Estimated by a model fitted to DFT

According to ML-estimated HSE06, the N_C-Pd_Si complex in 4H-SiC has a binding energy of the neutral pair of 3.16 eV.
At the ML-HSE06 level, a single As atom replacing N adjacent to the V_Al defect in wurtzite AlN (P63mc) shows a pair binding energy (As_N(0) + v_Al(-3) → As_N–v_Al(-3)) of 1.55 eV.
At the ML-estimated HSE06 level, Au occupying one C site next to an interstitial Mn atom in C (Fd-3m) (remark: shallow levels aren't counted) shows a transition level above valence band (0/-1) of 3.09 eV.
At the ML-estimated r2SCAN level, interstitial Sc diffusion in HfSiO4 (I41/amd) (zircon-type, charge +3) shows a migration barrier of 0.68 eV.
At the ML-r2SCAN level, interstitial N atoms with charge 0 in BAs (zinc-blende) shows a migration enthalpy of 1.36 eV.
According to ML-predicted HSE06, S substituting for O beside a Ga atom occupying a Sn site in litharge-type SnO (remark: shallow levels aren't counted) has a transition level above valence band (0/-1) of 0.29 eV.
At the ML-estimated HSE06 level, Ga on Hf's site next to La on Hf's site in Hf0.5Zr0.5O2 in hafnia's polar orthorhombic form, with Hf and Zr in alternate (001) planes (remark: shallow levels aren't counted) shows a ε(+1/0) measured down from the conduction band edge of 4.94 eV.
At the ML-predicted HSE06 level, the 1NN complex of an interstitial Fe atom with the Te_Si substitutional defect in diamond cubic Si shows a binding energy of the pair in charge state +2 of 0.13 eV.
At the ML-HSE06 level, Na substituting for Ga with S on the O sublattice as its nearest neighbour in β-Ga2O3 (remark: shallow levels aren't counted) shows a transition level for +2/0 relative to the VBM of 2.11 eV.
At the ML-HSE06 level, a nearest-neighbor pair of a H atom at an interstitial site and Se substituting for O in wurtzite BeO shows a binding energy (positive if they attract) (Se_O(+2) + H_i(+1) → Se_O–H_i(+3)) of -1.1 eV.
At the ML-estimated r2SCAN level, Y(Cd) diffusing via V(Cd) with charge -1 in zinc-blende CdTe shows a diffusion barrier of 1.24 eV.
At the estimated r2SCAN level, Br on the As site paired with a As vacancy, q = -1 in zinc-blende AlAs shows a migration barrier of 2.77 eV.
According to ML-predicted HSE06, the Se_O substitutional defect and a vacancy left by a missing In atom on neighbouring sites in crystalline InGaZnO4, with Ga and Zn ordered in rows has an association energy for Se_O(0) + v_In(0) → Se_O–v_In(0) of 3.59 eV.
According to surrogate HSE06, one Zn atom in place of a host Ti atom paired with H at an interstitial site at nearest-neighbour distance in anatase TiO2 (I41/amd) has a binding energy of the neutral pair of 2.83 eV.
According to estimated HSE06, the Cl interstitial with a vacancy on the P sublattice as its nearest neighbour in zinc-blende InP has a binding energy (Fermi level at mid-gap) of 1.3 eV.
At the ML-predicted HSE06 level, B on Ga's site next to La on Ga's site in wurtzite GaN shows a pair binding energy (B_Ga(0) + La_Ga(+1) → B_Ga–La_Ga(+1)) of 0.91 eV.